Surrogate-model predictions

I-42m Cu2CdSnTe4(001) deposited on Pnnm OsAs2(101) was studied in ML-estimated r²SCAN+rVV10, where its work of separation equals 1.31 J/m².
osmium(0001) in contact with molybdenum disilicide-structured tungsten disilicide (001) was studied in ML-estimated r²SCAN+rVV10 (remark: this method has passed no lab check, and failed one on pairs that react), where its work of separation equals 4.66 J/m².
Within ML-estimated r²SCAN+rVV10, R-3m bismuth selenide (0001) deposited on R-3m KYS2(0001) is found to have a work of separation of 0.27 J/m².
P21/c Pt5Se4(001) on Fm-3m NiSi2(110) was studied in ML-estimated r²SCAN+rVV10, where its work of separation equals 1.62 J/m².
Within ML-estimated r²SCAN+rVV10, I-42d copper gallium diselenide (110) deposited on I4mm PZT 50/50 (100) [perovskite (110)] is found to have a work of separation of 0.83 J/m².
Within ML-estimated r²SCAN+rVV10, P6/mmm BaAg5(11-21) deposited on Pmn2_1 tungsten ditelluride (001) is found to have a work of separation of 0.83 J/m².
Fm-3m platinum(111) deposited on Pm-3m NdCd(110) was studied in ML-estimated r²SCAN+rVV10, where its work of separation equals 4.01 J/m².
Within ML-estimated r²SCAN+rVV10, R-3m LiPb(10-11) deposited on P4/mmm MnPd(001) is found to have a work of separation of 2.16 J/m².
Within ML-estimated r²SCAN+rVV10, P6_3/mmc titanium monoselenide (10-10) deposited on P6_3/mmc vanadium phosphide (10-10) is found to have a work of separation of 1.55 J/m².
Within ML-estimated r²SCAN+rVV10, Pm-3m TiRe(111) deposited on R-3m sodium lutetium sulfide (0001) (remark: this method failed a lab check: work of separation) is found to have a work of separation of 1.04 J/m².
Within ML-estimated r²SCAN+rVV10, P-3m1 Ti2O(10-10) on P-3m1 MgCl2(0001) (remark: this method failed a lab check: work of separation) is found to have a work of separation of 0.39 J/m².
Within ML-estimated r²SCAN+rVV10, P-4m2 InGaP2(100) [zincblende (110)] deposited on R-3m KErS2(10-14) is found to have a work of separation of 0.62 J/m².